Output of a DFT surrogate for possibly hypothetical materials.

Calculations on R-3m KPrO2(10-14) on Fm-3m CaF2(110), fit 2 with ML-r2SCAN+rVV10 with HSE06 band edges (remark: 4f levels left out) yield an E<sub>v</sub>(film) - E<sub>v</sub>(substrate) of 3.42 eV. Calculations on WMoTe3Se (P3m1) with ML-r2SCAN+rVV10 yield an average LTC at 300 K excluding isotope scattering, from r2SCAN Boltzmann transport calculations of 22.2 W/m-K. With ML-r2SCAN+rVV10, we obtain for a Sr (001) coating on NiGe (111) (remark: this method failed a lab check) a work of separation (WoS) of 1.96 J/m^2. With ML-r2SCAN meta-GGA, we obtain for NdZnSn (P6<sub>3</sub>/mmc) an elastic shear modulus of 48.8 GPa. Calculations on a Co dopant on a Ga site in ordered Ga<sub>0.5</sub>Al<sub>0.5</sub>Sb (P-4m2) with ML-r2SCAN+rVV10 with HSE06 band edges (remark: further charges may be stable) yield an E(−/0) - E<sub>VBM</sub> of 0.11 eV. Calculations on Y<sub>3</sub>SbP<sub>2</sub> (P6<sub>3</sub>/mmc) with ML-r2SCAN meta-GGA yield a predicted band-gap energy of 0.00 eV. With ML-r2SCAN+rVV10, we obtain for MoSi<sub>2</sub>N<sub>4</sub> monolayer on a Ga (010) electrode a W<sub>ad</sub> (unrelaxed) of 0.25 J/m^2. Calculations on a-Se-Ta (33 at.% Ta, balance Se) with ML-r2SCAN meta-GGA (remark: a learned potential made the glass) yield a low-frequency dielectric constant of 16.4.